Approximate values: calculated results with some random noise added.

This section concerns a Σ3 twist (110) grain boundary in Mo with C in hole 1, whose GB segregation energy E_seg per defect in approximate r²SCAN is -0.8 eV.
The entry for a Σ5(310) grain boundary in Cu with C in hole 2 records the approximate r²SCAN GB segregation energy E_seg per defect as about -0.7 eV.
Result for the Cu Σ5(100) twist GB containing a vacancy at the expanded site, approximate HSE06 (Ansatz, on a learned potential's structure, coarse mesh) level, GB segregation energy E_seg per defect: -0.9 eV.
[approximate r2SCAN (VASP, on a learned potential's structure, cutoff ev: 450, mesh ang: 32)] The GB segregation energy E_seg per defect for the O-doped Ir Σ11(113) GB (interstitial site 1) is -1.7 eV.
The approximate r2SCAN (Ansatz, on a learned potential's structure, coarse mesh) result for the GB segregation energy E_seg per defect of a (11-24) grain boundary in Ru with C in hole 2 is about -1.38 eV.
Approximate r2SCAN (VASP, on a learned potential's structure, cutoff ev: 450, mesh ang: 64) | a Σ5(310) grain boundary in copper with carbon segregated to interstitial site 1 | GB segregation energy E_seg per defect | -0.6 eV
The approximate r²SCAN prediction for the GB segregation energy E_seg per defect of the Ru(20-21) GB with O_i at site 2 is about -0.95 eV.
Approximate r2SCAN (Ansatz, on a learned potential's structure, mesh ang: 32) predicts the GB segregation energy E_seg per defect for a Σ9(221) GB in molybdenum containing a monovacancy at the large-volume site to be about -0.43 eV.
Property: GB segregation energy E_seg per defect; system: the Cu Σ11(113) grain boundary with C at interstitial sites 1 and 3; approximate r2SCAN (Ansatz, relaxing) value: about -0.9 eV.
Property: GB segregation energy E_seg per defect; system: the Ru (10-12) GB with interstitial S (site 2, 2× supercell); approximate r²SCAN value: -1.53 eV.
With the approximate r2SCAN (Ansatz, on a learned potential's structure, mesh ang: 32) functional, the GB segregation energy E_seg per defect for the Ir Σ5(310) GB with Cl substituting for Ir at the expanded site works out to about -2.67 eV.
The entry for a (11-23) grain boundary in Ru with its roomy atom taken out and O for its tight atom records the approximate r2SCAN (VASP, on a learned potential's structure, cutoff ev: 450, mesh ang: 32, semicore: True) GB segregation energy E_seg per defect as about -0.78 eV.
For the Rh Σ5(210) GB with P_i (site 1) + Si_i (site 2), the GB segregation energy E_seg per defect at the approximate r2SCAN (Ansatz, on a learned potential's structure, coarse mesh) level of theory is about -1.13 eV.
In approximate LDA (VASP, on a learned potential's structure, mesh ang: 32), the GB segregation energy E_seg per defect associated with the Ru(10-11) GB with Cl_i at site 2 is about -1.33 eV.
